A fitted model's guesses for materials that may not exist

Task: estimate the ML-r2SCAN+rVV10 result for CsHfCdTePSe in #71 (remark: without LO-TO splitting).
Answer: maximum zone-center phonon frequency (no LO-TO splitting) 331 1/cm

Q: What does ML-DFT-r2SCAN give for In₃O₂F₅ in #62 (remark: without LO-TO splitting)?
A: The maximum zone-center phonon frequency (no LO-TO splitting) is 639 1/cm.

Q: What does ML-DFT-r2SCAN give for Mg₂CdIrO₈ in #65 (remark: without LO-TO splitting)?
A: The maximum zone-center phonon frequency (no LO-TO splitting) is 811 1/cm.

Task: estimate the ML-r2SCAN+U result for CoAs₂O₆ in #15 (remark: without LO-TO splitting).
Answer: maximum zone-center phonon frequency (no LO-TO splitting) 970 1/cm